Estimated by a model fitted to DFT

With ML-predicted r2SCAN+rVV10, we obtain for a Nb₃Pt(100)/PtGe₂(010) junction a work of interfacial separation of 3.41 J m-2.
Calculations on R-3m Ca2AsI(0001) on I4/mmm Bi2O2Te(103) with ML-predicted r2SCAN+rVV10 yield a work of interfacial separation of 0.21 J m-2.
With ML-predicted r2SCAN+rVV10, we obtain for F-43m BeSe(110) on Fm-3m PbSe(100) a work of interfacial separation of 0.28 J m-2.
With ML-predicted r2SCAN+rVV10, we obtain for a CdTe(111)A/CsN₃(110) junction a work of interfacial separation of 0.1 J m-2.
With ML-predicted r2SCAN+rVV10, we obtain for a RhSi(110)/K₂Se(111) junction (remark: this method failed a lab check: work of separation) a work of interfacial separation of 0.59 J m-2.
With ML-predicted r2SCAN+rVV10, we obtain for F-43m InSb(110) on Pnma Sb2Se3(100) a work of interfacial separation of 0.25 J m-2.
With ML-predicted r2SCAN+rVV10, we obtain for P63/mmc NiSb(0001) on R-3m KYS2(0001) (remark: this method failed a lab check: work of separation) a work of interfacial separation of 0.34 J m-2.
With ML-predicted r2SCAN+rVV10, we obtain for a Co₂FeSi(111)/AlB2-type YSi₂(101̄0) junction a work of interfacial separation of 4.21 J m-2.
Calculations on a K(111)/Na₂Se(111) junction with ML-predicted r2SCAN+rVV10 (remark: this method failed a lab check: work of separation) yield a work of interfacial separation of 0.23 J m-2.
With ML-predicted r2SCAN+rVV10, we obtain for Fm-3m Fe3Al(100) on P-3m1 TiS2(0001) (remark: this method failed a lab check: work of separation) a work of interfacial separation of 2.46 J m-2.
With ML-predicted r2SCAN+rVV10, we obtain for Ibam Na3AgO2(001) on F-43m GaP(100) a work of interfacial separation of 1.17 J m-2.
Calculations on a MoB₂(101̄1)/KYS₂(0001) junction with ML-predicted r2SCAN+rVV10 (remark: this method failed a lab check: work of separation) yield a work of interfacial separation of 0.47 J m-2.
With ML-predicted r2SCAN+rVV10, we obtain for a TbTe(100)/YNiBi(100) junction (remark: this method failed a lab check: work of separation) a work of interfacial separation of 1.58 J m-2.
With ML-predicted r2SCAN+rVV10, we obtain for a MnIr(110)/CaCN₂(011̄2) junction (remark: this method failed a lab check: work of separation) a work of interfacial separation of 1.06 J m-2.
Calculations on a ZrRh₃(100)/TiH₂(101) junction with ML-predicted r2SCAN+rVV10 yield a work of interfacial separation of 3.9 J m-2.
Calculations on a Zr₅Si₃(101̄1)/PbTe(111) junction with ML-predicted r2SCAN+rVV10 (remark: this method failed a lab check: work of separation) yield a work of interfacial separation of 2.07 J m-2.
Calculations on a KI(110)/LiZnP(110) junction with ML-predicted r2SCAN+rVV10 yield a work of interfacial separation of 0.38 J m-2.
With ML-predicted r2SCAN+rVV10, we obtain for a hexagonal CdSe(101̄0)/PbS(100) junction a work of interfacial separation of 0.41 J m-2.
Calculations on a PaAs(100)/NiSi₂(110) junction with ML-predicted r2SCAN+rVV10 yield a work of interfacial separation of 1.91 J m-2.
With ML-predicted r2SCAN+rVV10, we obtain for a TaRu(101)/AgAlTe₂(110) junction (remark: this method failed a lab check: work of separation) a work of interfacial separation of 2.03 J m-2.
Calculations on a RbSmS₂(0001)/BaAgSb(0001) junction with ML-predicted r2SCAN+rVV10 yield a work of interfacial separation of 0.87 J m-2.
Calculations on a TiSi₂(111) [Fddd]/NaCl(100) junction with ML-predicted r2SCAN+rVV10 (remark: this method failed a lab check: work of separation) yield a work of interfacial separation of 0.25 J m-2.
Calculations on a PtGe₂(010)/ScAs(100) junction with ML-predicted r2SCAN+rVV10 yield a work of interfacial separation of 1.12 J m-2.
With ML-predicted r2SCAN+rVV10, we obtain for a NbSe₃(001)/Ta₂Se₃(101̄) junction a work of interfacial separation of 0.75 J m-2.